Machine-learning estimates, not calculations

Q: What does ML-HSE06 give for substitutional Lu on the Ge site directly beside interstitial Li in rutile GeO2?
A: The charge-neutral pair binding energy is 3.72 eV.

Q: What does estimated HSE06 give for Sr on Hf's site next to Te on O's site in monoclinic HfO2 in P21/c?
A: The Fermi-level-dependent binding energy at the host's own trapped hole's level is 0.6 eV.

Q: What does ML-predicted HSE06 give for a complex of one N atom in an interstitial position and As at a site normally held by C at nearest-neighbour separation in diamond?
A: The binding energy (positive if they attract) (As_C(+1) + N_i(0) → As_C–N_i(+1)) is 0.01 eV.

Q: What does ML-HSE06 give for Sc on B's site next to Sc on B's site in hexagonal BN?
A: The binding energy (Fermi level at mid-gap) is 0.21 eV.

Q: What does ML-predicted HSE06 give for C replacing an O atom paired with substitutional Ga on the Sn sublattice in rutile SnO2?
A: The fixed-charge binding energy (q = +3) is 2.92 eV.

Task: estimate the ML-estimated HSE06 result for Sc on Al's site next to W on Al's site in θ-Al2O3.
Answer: neutral-state association energy 0.14 eV

Task: estimate the ML-estimated HSE06 result for a complex of a single Sb atom replacing Si and substitutional As on the Si site at nearest-neighbour separation in 4H-SiC.
Answer: binding energy (positive if they attract) (Fermi level at the conduction band's bottom) -0.06 eV

Q: What does ML-HSE06 give for the Ta_In-Zn_In complex in bixbyite In2O3?
A: The energy gain upon Ta_In(+2) + Zn_In(-1) → Ta_In–Zn_In(+1) is 0.99 eV.

Q: What does ML-predicted HSE06 give for Mg on Ga's site next to interstitial Ga in β-Ga2O3?
A: The binding energy for E_F pinned at the conduction band's bottom is 0.77 eV.

Q: What does ML-predicted HSE06 give for a nearest-neighbor pair of a Be interstitial and Mo substituting for Zr in monoclinic ZrO2 in P21/c?
A: The binding energy with pair and constituents neutral is 0.49 eV.

Q: What does surrogate HSE06 give for an oxygen atom occupying a germanium site next to a lithium atom at an interstitial site in diamond-cubic Ge?
A: The neutral complex dissociation energy is 1.18 eV.

Q: What does ML-HSE06 give for a nearest-neighbor pair of an extra, interstitial Cu atom and interstitial Cu in silicon?
A: The pair binding energy (Cu_i(0) + Cu_i(+1) → Cu_i–Cu_i(+1)) is 0.27 eV.

Q: What does ML-HSE06 give for In on Si's site next to interstitial Fe in beta-Si3N4 in P63/m?
A: The complex binding energy, In_Si(0) + Fe_i(+2) → In_Si–Fe_i(+2) is 1.66 eV.

Task: estimate the surrogate HSE06 result for a single P atom replacing Ge and the Se_Ge substitutional defect side by side in zinc-blende SiGe (an ordered alloy).
Answer: binding energy at E_F = the conduction band's bottom 0.37 eV

Task: estimate the ML-predicted HSE06 result for the nearest-neighbour configuration of Na at a site normally held by B and one Li atom in an interstitial position in c-BAs.
Answer: binding energy (positive if they attract) (Na_B(-2) + Li_i(+1) → Na_B–Li_i(-1)) 1.61 eV

Q: What does ML-HSE06 give for Al at a site normally held by Ti and the Y_Ti substitutional defect side by side in anatase TiO2 in I41/amd?
A: The binding energy at E_F = mid-gap is -0.01 eV.

Task: estimate the surrogate HSE06 result for Sb at a site normally held by Si with F substituting for O as its nearest neighbour in zircon-type HfSiO4.
Answer: binding energy of the -4 complex 1.22 eV

Task: estimate the ML-predicted HSE06 result for Cd on La's site next to interstitial vanadium (V, which isn't a vacancy) in rhombohedral LaAlO3 in R-3c.
Answer: pairing energy (Cd_La[1−] + vanadium_i[1+] -> (Cd_La-vanadium_i)[0], positive = bound) 1.03 eV

Q: What does ML-HSE06 give for the first-neighbour pair formed by the Nb_Ga substitutional defect and one Fe atom in an interstitial position in wurtzite GaN in P63mc?
A: The binding energy with pair and constituents neutral is 0.65 eV.

Task: estimate the surrogate HSE06 result for the Te_O-Na_i pair in α-quartz SiO2.
Answer: pair binding energy at total charge +1 0.28 eV

Task: estimate the ML-predicted HSE06 result for As on the N site paired with Ga replacing an Al atom in w-AlN.
Answer: energy released by the reaction As_N(+2) + Ga_Al(0) → As_N–Ga_Al(+2) 0.29 eV

Q: What does ML-estimated HSE06 give for fluorine substituting for phosphorus next to an Y_In substitution in ZB InP?
A: The binding energy (positive if they attract) (F_P(+2) + Y_In(0) → F_P–Y_In(+2)) is 0.57 eV.

Task: estimate the ML-HSE06 result for an O vacancy next to an extra, interstitial Be atom in InGaZnO4 in P2/m (an ordered alloy).
Answer: E_B (neutral) 0.64 eV

Task: estimate the ML-HSE06 result for a single Zn atom replacing O immediately neighbouring an interstitial Li atom in wurtzite ZnO.
Answer: Fermi-level-dependent binding energy at mid-gap -0.65 eV

Q: What does estimated HSE06 give for the N_As-S_As pair in zinc-blende AlAs in F-43m?
A: The stabilization energy of the pair in N_As(0) + S_As(+1) + 2 e⁻ → N_As–S_As(-1) is 0.17 eV.

Task: estimate the estimated HSE06 result for La on Zn's site next to S on Te's site in sphalerite ZnTe.
Answer: binding energy for E_F pinned at mid-gap 0.33 eV

Q: What does ML-predicted HSE06 give for Hf on In's site next to Sb on In's site in CuAu-type InGaAs2 (an ordered alloy)?
A: The pair binding energy at total charge +3 is -0.53 eV.

Task: estimate the ML-HSE06 result for the F_i-Li_i complex in bixbyite Sc2O3.
Answer: neutral binding energy 4.87 eV

Task: estimate the ML-HSE06 result for a nearest-neighbor pair of substitutional Zn on the Mo sublattice and a F atom occupying a S site in molybdenite (MoS2) in P63/mmc.
Answer: binding energy for E_F pinned at the conduction band's bottom 1.18 eV